A fitted model's guesses for materials that may not exist.

We ran an ML model of a dielectric-dependent hybrid + SOC on Ba₀.₅Pb₀.₅Hf₀.₂₅Ge₀.₇₅O₃/KTaO₃, strained to La₀.₅Bi₀.₅ScO₃ (001) (remark: this method failed a lab check) and found that its CBM of KTaO₃ relative to Ba₀.₅Pb₀.₅Hf₀.₂₅Ge₀.₇₅O₃ is 0.00 eV.
When BaSnO₃/SrHfO₃, strained to BaSnO₃ (001) is calculated with an ML model of a dielectric-dependent hybrid + SOC (remark: this method failed a lab check), the CBM of SrHfO₃ relative to BaSnO₃ is 3.37 eV.
We ran an ML model of a dielectric-dependent hybrid + SOC on LaScO₃/BaSnO₃, strained to Ba₀.₅Sr₀.₅Hf₀.₂₅Sn₀.₇₅O₃ (001) (remark: this method failed a lab check) and found that its CBM of BaSnO₃ relative to LaScO₃ is -3.48 eV.
When NaTa₀.₂₅Sb₀.₇₅O₃/SrZr₀.₂₅Ti₀.₇₅O₃, strained to NaNbO₃ (001) is calculated with an ML model of a dielectric-dependent hybrid + SOC (remark: this method failed a lab check), the CBM of SrZr₀.₂₅Ti₀.₇₅O₃ relative to NaTa₀.₂₅Sb₀.₇₅O₃ is 0.09 eV.
We ran an ML model of a dielectric-dependent hybrid + SOC on NaSbO3/LaAlO3 on LaAlO3(001) (remark: this method failed a lab check) and found that its CBM of LaAlO₃ relative to NaSbO₃ is 2.52 eV.
When β-Al₁.₂₅In₀.₅Ga₀.₂₅O₃/β-Ga₂O₃, strained to β-Al₀.₂₅In₀.₅Ga₁.₂₅O₃ (010) is calculated with an ML model of a dielectric-dependent hybrid + SOC (remark: this method failed a lab check), the CBM of β-Ga₂O₃ relative to β-Al₁.₂₅In₀.₅Ga₀.₂₅O₃ is -0.49 eV.
When SrZrO₃/PbTiO₃, strained to NaTa₀.₇₅Nb₀.₂₅O₃ (001) is calculated with an ML model of a dielectric-dependent hybrid + SOC (remark: this method failed a lab check), the CBM of PbTiO₃ relative to SrZrO₃ is -1.92 eV.
We ran an ML model of a dielectric-dependent hybrid + SOC on NaSbO₃/KTa₀.₅Sb₀.₅O₃, strained to Ca₀.₅Pb₀.₅Zr₀.₅Ge₀.₅O₃ (001) (remark: this method failed a lab check) and found that its CBM of KTa₀.₅Sb₀.₅O₃ relative to NaSbO₃ is 2.23 eV.
We ran an ML model of a dielectric-dependent hybrid + SOC on β-AlIn₀.₅Ga₀.₅O₃/β-Al₀.₇₅In₀.₅Ga₀.₇₅O₃, strained to β-Al₀.₇₅In₀.₂₅GaO₃ (001) (remark: this method failed a lab check) and found that its CBM of β-Al₀.₇₅In₀.₅Ga₀.₇₅O₃ relative to β-AlIn₀.₅Ga₀.₅O₃ is -0.07 eV.
When PbHf0.25Ti0.75O3/PbTiO3 on NdGaO3(001) is calculated with an ML model of a dielectric-dependent hybrid + SOC (remark: this method failed a lab check), the CBM of PbTiO₃ relative to PbHf₀.₂₅Ti₀.₇₅O₃ is 0.04 eV.
We ran an ML model of a dielectric-dependent hybrid + SOC on PbTiO3/K0.5Ag0.5Nb0.75Sb0.25O3 on LaScO3(001) (remark: this method failed a lab check) and found that its CBM of K₀.₅Ag₀.₅Nb₀.₇₅Sb₀.₂₅O₃ relative to PbTiO₃ is -0.30 eV.
We ran an ML model of a dielectric-dependent hybrid + SOC on Ba0.5Sr0.5Zr0.5Sn0.5O3/Ba0.5Pb0.5Zr0.5Hf0.5O3 on Ba0.5Pb0.5Zr0.5Hf0.5O3(001) (remark: this method failed a lab check) and found that its CBM of Ba₀.₅Pb₀.₅Zr₀.₅Hf₀.₅O₃ relative to Ba₀.₅Sr₀.₅Zr₀.₅Sn₀.₅O₃ is -1.09 eV.
We ran an ML model of a dielectric-dependent hybrid + SOC on PbSnO₃/LaGa₀.₂₅Sc₀.₇₅O₃, strained to Ba₀.₅Pb₀.₅SnO₃ (001) (remark: this method failed a lab check) and found that its CBM of LaGa₀.₂₅Sc₀.₇₅O₃ relative to PbSnO₃ is 2.73 eV.
We ran an ML model of a dielectric-dependent hybrid + SOC on β-AlGaO₃/β-Al₀.₂₅In₀.₂₅Ga₁.₅O₃, strained to β-Al₀.₇₅Ga₁.₂₅O₃ (001) (remark: this method failed a lab check) and found that its CBM of β-Al₀.₂₅In₀.₂₅Ga₁.₅O₃ relative to β-AlGaO₃ is -1.00 eV.
When NaSbO₃/BaZr₀.₇₅Hf₀.₂₅O₃, strained to CaSnO₃ (001) is calculated with an ML model of a dielectric-dependent hybrid + SOC (remark: this method failed a lab check), the CBM of BaZr₀.₇₅Hf₀.₂₅O₃ relative to NaSbO₃ is 2.46 eV.
We ran an ML model of a dielectric-dependent hybrid + SOC on β-Ga₂O₃/β-Al₀.₂₅Ga₁.₇₅O₃, strained to β-Al₀.₅Ga₁.₅O₃ (001) (remark: this method failed a lab check) and found that its CBM of β-Al₀.₂₅Ga₁.₇₅O₃ relative to β-Ga₂O₃ is 0.20 eV.
We ran an ML model of a dielectric-dependent hybrid + SOC on K0.5Ag0.5NbO3/BaSnO3 on KTa0.5Nb0.5O3(001) (remark: this method failed a lab check) and found that its CBM of BaSnO₃ relative to K₀.₅Ag₀.₅NbO₃ is 0.12 eV.
When NaSbO₃/KTaO₃, strained to NaTaO₃ (001) is calculated with an ML model of a dielectric-dependent hybrid + SOC (remark: this method failed a lab check), the CBM of KTaO₃ relative to NaSbO₃ is 0.90 eV.
When β-Al₁.₅Ga₀.₅O₃/β-In₀.₅Ga₁.₅O₃, strained to β-Al₀.₂₅Ga₁.₇₅O₃ (2̄01) is calculated with an ML model of a dielectric-dependent hybrid + SOC (remark: this method failed a lab check), the CBM of β-In₀.₅Ga₁.₅O₃ relative to β-Al₁.₅Ga₀.₅O₃ is -1.48 eV.
We ran an ML model of a dielectric-dependent hybrid + SOC on SrSn0.5Ti0.5O3/NaSbO3 on LSAT(001) (remark: this method failed a lab check) and found that its CBM of NaSbO₃ relative to SrSn₀.₅Ti₀.₅O₃ is -2.43 eV.
We ran an ML model of a dielectric-dependent hybrid + SOC on La₀.₅Bi₀.₅Sc₀.₂₅Lu₀.₇₅O₃/BaSnO₃, strained to SrZr₀.₇₅Sn₀.₂₅O₃ (001) (remark: this method failed a lab check) and found that its CBM of BaSnO₃ relative to La₀.₅Bi₀.₅Sc₀.₂₅Lu₀.₇₅O₃ is -2.21 eV.
When SrZrO₃/KTa₀.₅Nb₀.₅O₃, strained to Ba₀.₅Pb₀.₅TiO₃ (001) is calculated with an ML model of a dielectric-dependent hybrid + SOC (remark: this method failed a lab check), the CBM of KTa₀.₅Nb₀.₅O₃ relative to SrZrO₃ is -2.29 eV.
We ran an ML model of a dielectric-dependent hybrid + SOC on Ba₀.₅Ca₀.₅SnO₃/LaYO₃, strained to SrZr₀.₂₅Ti₀.₇₅O₃ (001) (remark: this method failed a lab check) and found that its CBM of LaYO₃ relative to Ba₀.₅Ca₀.₅SnO₃ is 3.45 eV.
We ran an ML model of a dielectric-dependent hybrid + SOC on SrHf0.25Ti0.75O3/CaSnO3 on KNbO3(001) (remark: this method failed a lab check) and found that its CBM of CaSnO₃ relative to SrHf₀.₂₅Ti₀.₇₅O₃ is 0.32 eV.
When LaSc0.75Y0.25O3/KTaO3 on LaSc0.5In0.5O3(001) is calculated with an ML model of a dielectric-dependent hybrid + SOC (remark: this method failed a lab check), the CBM of KTaO₃ relative to LaSc₀.₇₅Y₀.₂₅O₃ is -2.65 eV.
When β-Al₁.₂₅Ga₀.₇₅O₃/β-Ga₂O₃, strained to β-Al₀.₇₅In₀.₅Ga₀.₇₅O₃ (010) is calculated with an ML model of a dielectric-dependent hybrid + SOC (remark: this method failed a lab check), the CBM of β-Ga₂O₃ relative to β-Al₁.₂₅Ga₀.₇₅O₃ is -1.22 eV.
When Ca₀.₅Pb₀.₅Zr₀.₅Ge₀.₅O₃/NaSbO₃, strained to SrTiO₃ (001) is calculated with an ML model of a dielectric-dependent hybrid + SOC (remark: this method failed a lab check), the CBM of NaSbO₃ relative to Ca₀.₅Pb₀.₅Zr₀.₅Ge₀.₅O₃ is -2.91 eV.
When LaAl₀.₇₅Lu₀.₂₅O₃/AgTa₀.₂₅Nb₀.₇₅O₃, strained to KNbO₃ (001) is calculated with an ML model of a dielectric-dependent hybrid + SOC (remark: this method failed a lab check), the CBM of AgTa₀.₂₅Nb₀.₇₅O₃ relative to LaAl₀.₇₅Lu₀.₂₅O₃ is -3.10 eV.
We ran an ML model of a dielectric-dependent hybrid + SOC on PbZr₀.₂₅Ti₀.₇₅O₃/LaScO₃, strained to Sr₀.₅Pb₀.₅SnO₃ (001) (remark: this method failed a lab check) and found that its CBM of LaScO₃ relative to PbZr₀.₂₅Ti₀.₇₅O₃ is 2.75 eV.
When La0.5Y0.5ScO3/SrTiO3 on SrGeO3(001) is calculated with an ML model of a dielectric-dependent hybrid + SOC (remark: this method failed a lab check), the CBM of SrTiO₃ relative to La₀.₅Y₀.₅ScO₃ is -2.64 eV.
We ran an ML model of a dielectric-dependent hybrid + SOC on PbSnO₃/PbTiO₃, strained to LSAT (001) (remark: this method failed a lab check) and found that its CBM of PbTiO₃ relative to PbSnO₃ is -0.27 eV.
When La0.5Bi0.5Ga0.5Y0.5O3/PbZr0.5Sn0.5O3 on Ba0.5Sr0.5Zr0.75Ti0.25O3(001) is calculated with an ML model of a dielectric-dependent hybrid + SOC (remark: this method failed a lab check), the CBM of PbZr₀.₅Sn₀.₅O₃ relative to La₀.₅Bi₀.₅Ga₀.₅Y₀.₅O₃ is -0.50 eV.